Estimates for ideal, clean interfaces

Calculations on Rh(110) on top of BiOF(001) with estimated r2SCAN+rVV10 (remark: this method failed a lab check: work of separation) yield a W_sep of 1 J/m^2.

Calculations on WSe2(0001) on top of Ba3P2O8(0001) with estimated r2SCAN+rVV10 yield a W_sep of 0.3 J/m^2.

Calculations on Cu3VSe4(110) on top of ε-GaSe(0001) with estimated r2SCAN+rVV10 yield a W_sep of 0.4 J/m^2.

Calculations on VB(010) on top of TmMg(110) with estimated r2SCAN+rVV10 yield a W_sep of 3.5 J/m^2.

Calculations on I4/m Ba2CaWO6(110) on Fm-3m MgO(100) with estimated r2SCAN+rVV10 yield a W_sep of 1.7 J/m^2.

Calculations on I4/mcm KN3(112) on I-42d ZnCN2(100) with estimated r2SCAN+rVV10 yield a W_sep of 0.6 J/m^2.

Calculations on ZrRu(110) on top of Ta2Se(001) with estimated r2SCAN+rVV10 yield a W_sep of 1.6 J/m^2.

Calculations on Pnma GeS(100) on Pbam Ca2SnO4(101) with estimated r2SCAN+rVV10 yield a W_sep of 0.6 J/m^2.

With estimated r2SCAN+rVV10, we obtain for CuAu(101) bonded to TiAl-terminated antiperovskite-structured Ti3AlC(111) (remark: this method has passed no lab check, and failed one on pairs that react) a W_sep of 3.6 J/m^2.

Calculations on YPd3(111) on top of ScPd3(111) with estimated r2SCAN+rVV10 yield a W_sep of 3.7 J/m^2.

Calculations on SrHg(100) on top of DyCl3(021) with estimated r2SCAN+rVV10 (remark: this method failed a lab check: work of separation) yield a W_sep of 1.3 J/m^2.

Calculations on NbSe2(0001) on top of CuInSe2(101) with estimated r2SCAN+rVV10 (remark: this method failed a lab check: work of separation) yield a W_sep of 0.3 J/m^2.

With estimated r2SCAN+rVV10, we obtain for tetragonal PbTiO3(100) on top of SrMg2Sb2(0001) a W_sep of 1.4 J/m^2.

With estimated r2SCAN+rVV10, we obtain for Ba3P4(110) on top of NbFeSb(100) a W_sep of 2 J/m^2.

With estimated r2SCAN+rVV10, we obtain for hexagonal Co(10-11) on top of BaS(100) (remark: this method failed a lab check: work of separation) a W_sep of 1.3 J/m^2.

Calculations on Ca3BiN(110) on top of GaP(110) with estimated r2SCAN+rVV10 yield a W_sep of 0.9 J/m^2.

With estimated r2SCAN+rVV10, we obtain for LaBr3(10-10) on top of ZrSe2(0001) a W_sep of 0.2 J/m^2.

Calculations on Ag(100) on top of Cr3C2(100) with estimated r2SCAN+rVV10 yield a W_sep of 2.8 J/m^2.

With estimated r2SCAN+rVV10, we obtain for PdGe(101) on top of Ni3Ge(100) a W_sep of 4.3 J/m^2.

Calculations on P-6m2 TaN(10-11) on P-3m1 SiTe2(0001) with estimated r2SCAN+rVV10 yield a W_sep of 2.8 J/m^2.

With estimated r2SCAN+rVV10, we obtain for Bi2Te2S(0001) on top of ZnSb(001) a W_sep of 0.2 J/m^2.

With estimated r2SCAN+rVV10, we obtain for CrSb(0001) on top of Cu(100) a W_sep of 2.1 J/m^2.

With estimated r2SCAN+rVV10, we obtain for I41/amd WB(001) on P6/mmm TaB2(10-11) a W_sep of 3.8 J/m^2.

Calculations on C2/m TiO(20-1) on R-3m Ca2AsI(10-14) with estimated r2SCAN+rVV10 (remark: this method failed a lab check: work of separation) yield a W_sep of 0.8 J/m^2.

Calculations on Bi2O2Te(101) on top of Pr2O2Te(101) with estimated r2SCAN+rVV10 yield a W_sep of 1.3 J/m^2.

Calculations on Zr(0001) on CeO2(111) (fluorite structure) with estimated r2SCAN+rVV10 (remark: this method failed a lab check: a work of adhesion's change between two substrates) yield a W_sep of 3.4 J/m^2.

With estimated r2SCAN+rVV10, we obtain for Cr3Si(111) on top of Mg(0001) a W_sep of 2.7 J/m^2.

Calculations on IrO2(100) on top of NdPdBi(110) with estimated r2SCAN+rVV10 (remark: this method failed a lab check: work of separation) yield a W_sep of 3 J/m^2.

Calculations on SmRh(110) on top of SrMg(110) with estimated r2SCAN+rVV10 yield a W_sep of 1.7 J/m^2.

With estimated r2SCAN+rVV10, we obtain for Ir(001) bonded to calcite-structured CaCO3(10−14) (remark: this method failed a lab check: a work of adhesion's change between two substrates) a W_sep of 0.9 J/m^2.

Calculations on HoAs(100) on top of NiB(111) with estimated r2SCAN+rVV10 yield a W_sep of 1.7 J/m^2.

Calculations on Cu3Al(021) on top of NbAs(101) with estimated r2SCAN+rVV10 yield a W_sep of 2.4 J/m^2.